Formula, Case, Functional, Isotopically pure lattice thermal conductivity [W/(m K)]
Ruddlesden-Popper K₃Zn₂F₇, at 300 K, ML-r2SCAN+U, 2.1